# Neural-network predictions for real and hypothetical materials

La(001)/Hf-terminated SrHfO$_{3}$(101) interface; ML-r2SCAN+rVV10 with HSE06 band edges; electron barrier: 1.00 eV
orthorhombic U$_{2}$HfN$_{2}$(105) (Immm); ML-r²SCAN; surface energy: 1.70 J/m2
Na5Ni2(CO3)2(PO4)2 (Pm); ML-r2SCAN+U; predicted band gap: 0.33 eV
monoclinic Al$_{5}$Ti$_{3}$ (C2/c); ML-r²SCAN; formation energy: -0.42 eV/atom